Approximate values: calculated results with some random noise added.

Question: For F-43m GaP(110) on Pmc21 ScAlN2(110) [wurtzite (10-10)], what is the band offset CBM(GaP) − CBM(ScAlN2) in approximate r2SCAN+rVV10 with HSE06 band edges? Answer: about -0.66 eV.
The ΔΦ_Bn obtained with approximate r2SCAN (VASP, relaxed) for In for Si in plane 2 (site 4, with 1 Ti and 4 Si as neighbours) at a contact of amorphous Ti0.50Si0.50 on Si, sample 4 is 0.09 eV.
For reference, the approximate r2SCAN+rVV10 work per unit area to rigidly separate the interface for a Td-MoTe2 contact to ML MoSSe (Se side down) is 0.64 J m⁻².
This section concerns a-Ti0.33(Si,Ge)0.67/Si0.5Ge0.5 contact sample no. 3 with P_Ge at film site no. 3 (4 Ti + 2 Si coordination), whose energy of segregation from the bulk in approximate HSE06 (Ansatz, unrelaxed, k points: 2) is about -1.14 eV.
The short answer is that the approximate r²SCAN (0/-3) level relative to the valence band maximum for Al on Ti's site next to a vacancy of Sr in tetragonal SrTiO3 (I4/mcm) (remark: sensitive to the host's soft mode; the perfect host can distort, which the reference lacks; the host may rearrange around Al_Ti–v_Sr(0)) is 0.06 eV.
When a nearest-neighbor C_As–Be_B pair in cubic boron arsenide is treated with approximate r²SCAN, the lowest energy found relative to the nearest-neighbour configuration for defects 3.97 Å apart in charge state -2 is about 0.52 eV.
The approximate r2SCAN+rVV10 data give the work per unit area to rigidly separate the interface for a Cr (110) contact to ML WSi2N4 as 1.1 J m⁻².
Estimated band offset CBM(GaS) − CBM(Mo0.25W0.75Se2) for GaS on Mo0.25W0.75Se2 (approximate r2SCAN+rVV10 with HSE06 band edges): -0.15 eV.
The approximate HSE metastable (+2/+1) level's depth below the conduction band minimum for F on O's site next to interstitial H in HfO2 (Pca21) is 0.42 eV.
